These calculated values have been blurred a little, so none is exact

[approximate HSE06 hybrid DFT] zircon-type hafnium(IV) silicate, Ag_i diffusion, net charge 0, unpaired electrons: 1: migration energy barrier along the [0 0 1] direction = 0.36 eV
[approximate r2SCAN meta-GGA] 3C-carborundum, Bi–vacancy pair moving on the Si sublattice, singly negative, unpaired electrons: 2 (remark: The final single points moved r2SCAN's barrier by +0.19 eV, so it depends on the k-points, or on which electronic state a run finds; At the lowest form or the saddle a carrier is only weakly bound, and spreads over much of the supercell; In HSE06 the form with 0 unpaired electrons is 0.09 eV lower, and its own barrier is 4.93 eV): migration barrier for 3D percolation = 4.58 eV
[approximate r2SCAN meta-GGA] β-gallia, F_i diffusion, singly negative: migration energy barrier along the [0 1 0] direction = 0.69 eV
[approximate HSE06 hybrid DFT] rutile germanium oxide, Pd_i diffusion, net charge 0: migration energy barrier along the [0 0 1] direction = 0.32 eV
[approximate HSE06 hybrid DFT] zircon-type ZrSiO4, Pd_i diffusion, net charge 0: migration energy barrier along the [0 0 1] direction = 0.35 eV
[approximate r2SCAN meta-GGA] zincblende gallium(III) antimonide, S_i diffusion, net charge 0 (remark: The final single points moved r2SCAN's barrier by -0.23 eV, so it depends on the k-points, or on which electronic state a run finds): migration barrier for 3D percolation = 0.77 eV
[approximate r2SCAN meta-GGA] rhombohedral lithium metatantalate, Pd_i diffusion, net charge 0 (remark: In r2SCAN a form with the displaced host atom further from the guest, or the host further rearranged, lies up to 0.4 eV below the lowest compact form): (0 0 1) in-plane migration barrier = 0.32 eV
[approximate r2SCAN meta-GGA] hcp titanium, N_i diffusion: migration barrier for 3D percolation = 2.65 eV
[approximate HSE06 hybrid DFT] rocksalt magnesium monoxide, Cl_i diffusion, singly positive: migration barrier for 3D percolation = 2.21 eV
[approximate r2SCAN meta-GGA] bulk 2H-tungsten(IV) sulfide, Al_i diffusion, singly positive (remark: r2SCAN's barrier changed by -0.12 eV from the smaller supercell to the larger, so it may not be converged in the cell's size): (0 0 1) in-plane migration barrier = 1.16 eV
[approximate r2SCAN meta-GGA] cuprite dicopper oxide, Zr_i diffusion, doubly positive (remark: r2SCAN's barrier changed by -0.39 eV from the smaller supercell to the larger, so it may not be converged in the cell's size; In r2SCAN another form that isn't compact lies up to 0.2 eV below the one that the barrier counts from; The lowest form's or the saddle's largest moves, in the smaller cell and then in HSE06, add up to over 0.8 Å, so HSE06's value is less sure; At the highest saddle the closed shell isn't the lowest electronic state): migration barrier for 3D percolation = 0.07 eV
[approximate r2SCAN meta-GGA] ordered zincblende Si0.5Ge0.5, Pt_i diffusion, net charge 0: migration barrier for 3D percolation = 0.41 eV
[approximate HSE06 hybrid DFT] YF3 (space group Pnma), C migration by the interstitial mechanism, orthorhombic, charge -2, unpaired electrons: 2: migration energy barrier along the [0 0 1] direction = 0.88 eV
[approximate r2SCAN meta-GGA] InP (space group F-43m), Mn migration by the interstitial mechanism, zinc-blende, charge +2, unpaired electrons: 5: migration barrier for 3D percolation = 0.71 eV
[approximate r2SCAN meta-GGA] Nb (space group Im-3m), Ru migration by the vacancy mechanism, bcc, on Nb's site, paired with a vacancy of Nb: migration barrier for 3D percolation = 1.68 eV
[approximate r2SCAN meta-GGA] bulk 2H-tungsten(IV) selenide, N_i diffusion, singly negative: (0 0 1) in-plane migration barrier = 2.33 eV
[approximate HSE06 hybrid DFT] SnO2 (space group P42/mnm), Cl migration by the vacancy mechanism, rutile, on O's site, paired with a vacancy of O, charge +3: migration barrier for 3D percolation = 1.87 eV
[approximate r2SCAN meta-GGA] bcc molybdenum, Ni–vacancy pair moving on the Mo sublattice: migration barrier for 3D percolation = 1.88 eV
[approximate r2SCAN meta-GGA] SnO (space group P4/nmm), Sb migration by the interstitial mechanism, tetragonal, charge +1: (0 0 1) in-plane migration barrier = 0.7 eV
[approximate r2SCAN meta-GGA] Pt (space group Fm-3m), Mg migration by the vacancy mechanism, fcc, on Pt's site, paired with a vacancy of Pt: migration barrier for 3D percolation = 1.06 eV
[approximate r2SCAN meta-GGA] wurtzite aluminium nitride, Ga–vacancy pair moving on the Al sublattice, triply negative: (0 0 1) in-plane migration barrier = 2.55 eV
[approximate r2SCAN meta-GGA] zincblende gallium monophosphide, W_i diffusion, net charge 0 (remark: If the spin changes on the way, to 2 unpaired electrons, the barrier in r2SCAN in the smaller cell could be as low as 2.00 eV; If the spin changes on the way, to 4 unpaired electrons, the barrier in r2SCAN could be as low as 1.76 eV; If the spin changes on the way, to 4 unpaired electrons, the barrier in HSE06 could be as low as 1.84 eV): migration barrier for 3D percolation = 2.16 eV
[approximate r2SCAN meta-GGA] MoS2 (space group P63/mmc), Sn migration by the interstitial mechanism, bulk 2H, charge 0, unpaired electrons: 2 (remark: r2SCAN's barrier changed by -0.24 eV from the smaller supercell to the larger, so it may not be converged in the cell's size; In r2SCAN, at the lowest form, 2.0 electrons are in levels that lie above the host's conduction edge or under 0.15 eV below it, so they may be the host's, and the defect may not hold this charge there; In r2SCAN, at the highest saddle, 1.0 electrons are in levels that lie above the host's conduction edge or under 0.15 eV below it, so they may be the host's, and the defect may not hold this charge there; If the spin changes on the way, to 0 unpaired electrons, the barrier in r2SCAN could be as low as 0.82 eV): (0 0 1) in-plane migration barrier = 0.99 eV
[approximate r2SCAN meta-GGA] rhombohedral lanthanum aluminum oxide, interstitial vanadium diffusion, doubly positive, unpaired electrons: 3: migration energy barrier along the [1 2 -1] direction = 1.15 eV
[approximate HSE06 hybrid DFT] diamond-cubic germanium, Sb_i diffusion, singly positive: migration barrier for 3D percolation = 1.04 eV
[approximate r2SCAN meta-GGA] θ-aluminium oxide, Mg_i diffusion, doubly positive: migration energy barrier along the [0 1 0] direction = 0.29 eV
[approximate r2SCAN meta-GGA] rhombohedral yttrium oxide fluoride, Hf_i diffusion, net charge +4 (remark: r2SCAN's barrier changed by +0.34 eV from the smaller supercell to the larger, so it may not be converged in the cell's size; In r2SCAN the search met a form with two or more host atoms on other elements' sites, 3.1 eV under the path's top; The lowest form's or the saddle's largest moves, in the smaller cell and then in HSE06, add up to over 0.8 Å, so HSE06's value is less sure): (0 0 1) in-plane migration barrier = 3.27 eV
[approximate HSE06 hybrid DFT] zincblende gallium monoarsenide, Te–vacancy pair moving on the As sublattice, doubly positive (remark: The guest and the vacancy have formal charges of one sign, so they may repel, and be kept together only by the definition; The lowest form's or the saddle's largest moves, in the smaller cell and then in HSE06, add up to over 0.8 Å, so HSE06's value is less sure): migration barrier for 3D percolation = 2.7 eV
[approximate HSE06 hybrid DFT] bixbyite scandium(III) oxide, Mn_i diffusion, triply positive, unpaired electrons: 4: migration barrier for 3D percolation = 0.87 eV
[approximate HSE06 hybrid DFT] zincblende zinc telluride, As–vacancy pair moving on the Te sublattice, singly positive: migration barrier for 3D percolation = 2.21 eV
[approximate r2SCAN meta-GGA] hexagonal lanthanum(III) oxide, S_i diffusion, doubly negative (remark: In r2SCAN a form with the displaced host atom further from the guest, or the host further rearranged, lies up to 1.2 eV below the lowest compact form; The lowest form's or the saddle's largest moves, in the smaller cell and then in HSE06, add up to over 0.8 Å, so HSE06's value is less sure): (0 0 1) in-plane migration barrier = 1.05 eV
[approximate r2SCAN meta-GGA] zincblende aluminium arsenide, O_i diffusion, net charge 0 (remark: The program warned of excitonic_instability at the lowest form or on the highest hop, so an electronic state may not be the lowest): migration barrier for 3D percolation = 1.69 eV